Estimates, from a fitted model

# ML-estimated bulk modulus K [GPa]; ML-estimated Debye temperature Θ_D [K]; ML-estimated hardness [GPa]; ML-estimated enthalpy of formation ΔH_f [eV/atom]
Ba10Cd3P11 is 41, 236, 3.01, -1.1
K2TiSi2.95Ge0.05O9 is 76, 549, 6.9, -3.0
KInS2O6 is 27, 279, 2.51, -1.7
ReIr2 is 360, 433, 6.1, -0.21
NaLi2Tb3N4 is 100, 415, 7.3, -1.2
rock-salt gadolinium monoxide is 150, 365, 7.2, -3.1
WO2(NO3)2 is 20, 241, 1.21, -0.77
CaVO4 is 90, 452, 4.59, -2.8